Ir2NiTe5 (space group Cmcm, orthorhombic) | ML-r2SCAN+rVV10 | interband ε2 at 0.5 eV 40.2
Ca3Pd4As4 (space group Pmmm, orthorhombic) | ML-DFT-r2SCAN | interband ε2 at 0.5 eV 33.9